According to ML-DFT (r2SCAN), K2Nb3Cl9 (space group C2/m) has a dE_g/dP of -26 meV/GPa.
At the ML-DFT (r2SCAN) level, monoclinic AgHf2Se (space group P21/m) shows a minimum Drude plasma frequency over polarization directions of 2.38 eV.
According to ML-DFT (r2SCAN), the (111) surface of Ag3MnY3S8 (space group Cc) (from the bulk band edges) has an electron affinity of 5.26 eV.
According to ML-r²SCAN+U, rhombohedral CuNiF6 (space group R-3) has a highest zone-center longitudinal optical phonon frequency of 625 cm-1.
At the ML-DFT (r2SCAN) level, tetragonal CoAu5Te (space group P4/mmm) shows an estimated band gap in the presence of spin-orbit coupling of 0.00 eV.
According to ML-r²SCAN shifted to the HSE06 gap, rhombohedral CsSbF6 (space group R-3) has a refractive index n (λ = 589 nm) of 1.43.
According to ML-DFT (r2SCAN), a (112) slab of scheelite NbNdO4 has an occupied surface-state level above the bulk VBM of 0.302 eV.
According to ML-r²SCAN shifted to the HSE06 gap, rhombohedral Al3Tl2CsF12 (space group R-3m) has a photon energy hν at the 1 per micron onset of direct absorption of 6.87 eV.
According to ML-r²SCAN+rVV10, triclinic InSc3K9SiSb7Se23 (space group P1) (absolute temperature 300 K) has an isochoric heat capacity per unit volume of 1.36 MJ/(m³ K).
According to ML-DFT (r2SCAN), La4IrGe2 (space group C2/m) has a 12 component of the elastic stiffness tensor in Voigt notation of 41 GPa.
At the ML-DD-RSH-CAM level, N-site Te (TeN) in orthorhombic Zr3N4 (space group Pnma) (remark: further charges may be stable) shows a transition level ε(+/0) measured down from the CBM of 0.01 eV.
According to ML-DFT (r2SCAN), tetragonal NbCrO4 (space group I41md) has a hole DOS mass mdh of 5.5 m_e.